Estimates, from a fitted model

ML-estimated Young modulus [gigapascals]:
Cr0.486Hf0.054Ta0.22Zr0.24C (space group Fm-3m) is 400
C0.99B0.01 is 1065
Yb2EuNbO7 is 195
YCo2.2Cu1.8B is 188
Mn0.97Zn0.03O is 146
CsRbN2Nb2 is 78
Ge0.97Rh0.03 (space group Fd-3m) is 98
Ti0.288Cr0.072Ta0.43V0.21C is 479
Ba2Gd4Fe4SnO15 is 159
MnHfWC3 is 367
Zn0.94Pt0.06 (space group Im-3m) is 113
Ti6GaNC4 is 349
ScFe5 is 176
Nd(HS)3 is 47.2
ScLi3F6 is 85
InAu2 is 70
YNb2S is 144
Hf2Hg0.99Fe0.01 is 144
Zr4VCN4 is 366
Fe2V is 237
Ti0.72W0.28C is 513
gallium selenate (Ga2(SeO4)3) (space group R-3) is 79
ZnMn2 is 153
ZrMnSi is 233
Mn6Si7Pt16 (space group Fm-3m) is 168
Ca0.36Pr1.64CoO4 (space group I4/mmm) is 173
TiMoP (space group F-43m) is 314
Mn0.61AlFe1.39B2 is 272
PrCo1.9Rh0.1Ge2 is 166
Ti0.53Zr0.47B2 is 549
Ni7Ge6 is 171
Nb0.7Co12.3 is 212